Machine-learning estimates for possibly hypothetical materials (not simulated directly)

Calculations on Ba2 Fe2 Hf2 La1 O12 Sc1 [C2/c] with ML-r2SCAN+U and HSE06 yield an electronic permittivity of 4.53.
Calculations on Li2RuSeO6 [P21/c] with ML-r2SCAN+rVV10 and HSE06 yield an electronic permittivity of 6.50.
With ML-hybrid DFT (HSE06), we obtain for Bi3 Cr2 La9 O24 [P2_1] an electronic permittivity of 4.15.
Calculations on Cs2BrNO6 [R3m] with ML-DFT (r2SCAN) yield an electronic permittivity of 2.44.
With ML-DFT (r2SCAN), we obtain for Ga3 H1 O5 [C2] an electronic permittivity by r2SCAN of 3.69.
Calculations on Nb3 O14 P1 Sc4 [Ibam] with ML-hybrid DFT (HSE06) yield an electronic permittivity of 5.13.
With ML-DFT (r2SCAN), we obtain for F6 Mg1 Mn2 [R3] an electronic permittivity of 2.15.
With ML-HSE06, on the structure from r2SCAN+U, we obtain for Na5Fe2GaF12 [P-1] an electronic permittivity of 2.04.
Calculations on Cu2 S4 Zn3 [P4_12_12] with ML-DFT (r2SCAN) yield an electronic permittivity by r2SCAN of 7.25.
With ML-hybrid DFT (HSE06), we obtain for Ag1 Cd2 In1 S4 [I-42m] an electronic permittivity of 5.47.
With ML-hybrid DFT (HSE06), we obtain for HfSi3Pb4O12 [Immm] an electronic permittivity of 4.05.
Calculations on Rb2TcI6 [Fm-3m] with ML-HSEsol yield an electronic permittivity of 4.61.
Calculations on Ge2 Mg1 O5 [Pbam] with ML-DFT (r2SCAN) yield an electronic permittivity by r2SCAN of 3.53.
With ML-DFT (r2SCAN), we obtain for SrHfCl6 [P21/c] an electronic permittivity of 3.01.
With ML-hybrid DFT (HSE06), we obtain for Co1 H8 P6 S4 [C2/c] an electronic permittivity of 4.50.
With ML-DFT (r2SCAN), we obtain for Al1 Bi1 O3 [R-3] an electronic permittivity of 3.86.
Calculations on Cd1 O8 P2 Zn2 [P1] with ML-r2SCAN+U and HSE06 yield an electronic permittivity of 2.73.
With ML-DFT (r2SCAN), we obtain for Na2SO4 (sodium sulfate) [P-3m1] an electronic permittivity by r2SCAN of 2.17.
With ML-DFT (r2SCAN), we obtain for Cs2CaMnO4 [P2/m] an electronic permittivity by r2SCAN of 4.41.
Calculations on O9 Tc2 V1 [Cmc2_1] with ML-r2SCAN+U+rVV10 and HSE06 yield an electronic permittivity of 4.04.
Calculations on Ba1 Bi2 Ca1 Cd1 [Cmc2_1] with ML-DFT (r2SCAN) yield an electronic permittivity by r2SCAN of 13.4.
Calculations on Au7P10Cl [P-31m] with ML-DFT (r2SCAN) yield an electronic permittivity of 13.4.
Calculations on Na2LiCa3P3O12 [P21] with ML-DFT (r2SCAN) yield an electronic permittivity of 2.62.
Calculations on Al3In4GaP8 [Pmma] with ML-B3LYP yield an electronic permittivity of 8.4.
Calculations on Br1 Ga3 K4 O12 Si3 [P-43n] with ML-hybrid DFT (HSE06) yield an electronic permittivity of 2.33.
Calculations on O1 S1 Sn2 [P2_1/m] with ML-r2SCAN and r2SCAN+rVV10 yield an electronic permittivity of 9.2.
With ML-hybrid DFT (HSE06), we obtain for K2Pd3O4 [Immm] an electronic permittivity of 4.86.
With ML-DFT (r2SCAN), we obtain for Ca3 S4 Zn1 [P-43m] an electronic permittivity by r2SCAN of 3.83.
Calculations on Cu1 O8 P2 Sr1 Zn1 [P-1] with ML-hybrid DFT (HSE06) yield an electronic permittivity of 2.96.
With ML-DFT (r2SCAN), we obtain for Li1 N1 O5 Se1 [Pbcn] an electronic permittivity of 2.74.
With ML-DFT (r2SCAN), we obtain for As1 Bi2 In9 S6 Te12 [P2_1/m] an electronic permittivity by r2SCAN of 11.0.
Calculations on ordered Hg0.25Zn0.75S [P-43m] with ML-r2SCAN and r2SCAN+rVV10 yield an electronic permittivity of 6.10.